Estimated by a model fitted to DFT

[surrogate r2SCAN+rVV10] cubic Rb2PbCl6(111) with a fcc Ac(111) overlayer (remark: this method failed a lab check: work of separation): work of separation W_sep = 2.9 J m⁻²
[surrogate r2SCAN+rVV10] P63mc ZnO(0001)B on P-3m1 MgAl2C2(0001): work of separation W_sep = 2.7 J m⁻²
[surrogate r2SCAN+rVV10] NiSi2(111) with an Ir(111) overlayer (remark: this method has passed no lab check, and failed one on pairs that react): work of separation W_sep = 4.3 J m⁻²
[surrogate r2SCAN+rVV10] C2/m Nb2Se(001) on Fm-3m Ag(110): work of separation W_sep = 1.2 J m⁻²